Machine-learning estimates, not calculations

| compound | method | work per unit area to separate the interface into two free surfaces [J m-2] |
|---|---|---|
| Pm-3n V3Si(100) on Ccce AuSn4(010) | surrogate r2SCAN+rVV10 | 2.42 |
| hexagonal barium nickelate (11-20)/cubic potassium hexachlorostannate (100) junction | surrogate r2SCAN+rVV10 | 0.58 |